Machine-learning estimates, not calculations

β-Ga2O3 (space group C2/m), Zr on Ga's site next to interstitial Na by ML-predicted DFT-HSE06 → pairing energy (isolated defects minus complex) for Fermi level at the host's own trapped hole's level -0.34 eV
alpha-quartz O2Si (space group P3_221, No. 154), N–Y defect pair (N_O–Y_Si) by ML-DFT-HSE06 → pairing energy (isolated defects minus complex) for (N_O-Y_Si)⁰ formed from N_O⁰ + Y_Si⁰ 1.69 eV